Surrogate-model predictions

Compound; Theory; Remark; W_sep [J/m2]
PrPt2(111)/GaPO4(0001) junction; surrogate r2SCAN+rVV10; this method failed a lab check: work of separation; 2.98
ZrW2(100)/BiOCl(001) junction; surrogate r2SCAN+rVV10; this method failed a lab check: work of separation; 1.17
hexagonal La(0001)/Ca(100) junction; surrogate r2SCAN+rVV10; -; 1.23
InGaAs2(100) [zincblende (110)]/ScAlO3(100) junction; surrogate r2SCAN+rVV10; -; 0.57
Al(100)/hexagonal NbN(10-12) junction; surrogate r2SCAN+rVV10; -; 3.4
Cu(111)/MgV2O6(001) junction; surrogate r2SCAN+rVV10; this method failed a lab check: work of separation; 0.84
P63/mmc Hf(10-11) on Cmcm ScSi(010); surrogate r2SCAN+rVV10; -; 2.55
Pt(111)/HoTl(100) junction; surrogate r2SCAN+rVV10; -; 4.92